Values estimated by a neural network for possibly hypothetical materials (not first-principles results)

Compound & Symmetry & System & Method & Remark & Result \\
\hline
C20H18Ta3N4O18 & P-1 & - & ML-r2SCAN+rVV10 & - & estimated E_g 2.46 eV \\
SiAg7GeSe6S & P4/mmm & - & ML-r2SCAN+rVV10 & - & formation energy -0.18 eV per atom \\
Mo & - & dilute limit of Nb doping & ML-r²SCAN & - & solution energy E_sol (elemental solute reference) -0.48 eV \\
Si7H4N3SeTl & P-1 & - & ML-r2SCAN+rVV10 & - & electron band mass 0.87 m0 \\
junction between lead metastannate and Ba0.5Pb0.5ZrO3, (001) orientation, at the in-plane lattice constant of BaZr0.5Sn0.5O3 & - & - & an ML model of a dielectric-dependent hybrid with spin–orbit coupling & this method failed a lab check & conduction-band edge of Ba0.5Pb0.5ZrO3 above that of PbSnO3 1.48 eV \\
Sc3Sb & Pnma & - & ML-r²SCAN & - & shear modulus of elasticity 41.7 GPa \\
cubic PtAl(100)/triclinic HZO(001) [baddeleyite (001)] interface & - & - & ML-r2SCAN+rVV10 & this method failed a lab check & W_sep 1.56 J/m2 \\
Co2HfGe4O12 & P4/nbm, #125 & - & ML-r2SCAN+U & - & formation energy -2.06 eV per atom \\
cubic potassium chloride (100) grown on rhombohedral ferric oxide (10-11) & - & - & ML-r2SCAN+rVV10 with HSE06 band edges & - & valence-band edge of KCl above that of Fe2O3 -0.99 eV \\
ordered Ba3.5Sr0.5AsI1.75Br0.25N & P-1, #2 & - & ML-HSE06 & - & estimated E_g 1.77 eV \\
Cs2BiWSe4(PSe4) & Ibca, #73 & - & ML-r²SCAN & - & electron band mass 1.76 m0 \\
FeAs2O4 & I4_1/amd, #141 & - & ML-HSE06 & - & optical permittivity ε_opt 3.73 \\
Ccce AuSn4(010) on I4/mcm Fe2B(001) & - & - & ML-r2SCAN+rVV10 & this method failed a lab check & W_sep 2.34 J/m2 \\
Ta2MoSi2 & P4/mbm, #127 & - & ML-r²SCAN & - & shear modulus of elasticity 130 GPa \\
cubic LaMg(100) on top of tetragonal zinc diphosphide (001) & - & - & ML-r2SCAN+rVV10 with HSE06 band edges & this method failed a lab check & n-SBH 0.66 eV \\
glassy Si0.96Mg0.04O1.55N0.273 & - & - & an ML model of a learned potential & - & ρ_mass 2.38 g/cm³ \\
β-Ta2N(10-10) on top of wolframite indium niobate (110) & - & - & ML-r2SCAN+rVV10 with HSE06 band edges & this method failed a lab check & n-SBH 0.68 eV \\
Ti3RhP2 & P-4m2 & - & ML-r²SCAN & - & estimated E_g 0.00 eV \\
glassy Si0.67Ta0.33O1.318N0.565 & - & - & ML-r2SCAN+rVV10 & a learned potential made the glass & Young's modulus (Y) 108 GPa \\
InBa & P4/nmm, #129 & - & ML-r2SCAN+rVV10 & - & formation energy -0.53 eV per atom \\
amorphous La33S56Te11 & - & - & ML-r²SCAN & a learned potential made the glass & static relative permittivity 23.6 \\
BaNd2CuO5 & Pnma, #62 & - & ML-r2SCAN+U & - & formation energy -2.96 eV per atom \\
monolayer BiOCl on 1T-TaSe2 & - & - & ML-r2SCAN+rVV10 with HSE06 band edges & this method failed a lab check & n-SBH 0.37 eV \\
Ca3Mg2Fe10O20 & P4/nnc & (201) surface, from the bulk band edges & ML-HSE06 & - & IP 6.08 eV \\